compound  symmetry  case  method  result
Zr  P63/mmc, no. 194  gallium dissolved at low concentration  ML-r²SCAN  solution energy referenced to the solute's elemental chemical potential -0.88 eV
Ru3Pt  P-6m2, no. 187  V_Ru migration, path: the easiest  ML-r2SCAN on a learned potential's paths  migration energy barrier 1.95 eV
Sr8Sb4OCl2  I4/mmm, no. 139  -  ML-r²SCAN  high-frequency dielectric constant ε∞ (r2SCAN) 6.50
Sc2SiO5  C2/c, no. 15  -  ML-HSE  static dielectric constant 12.4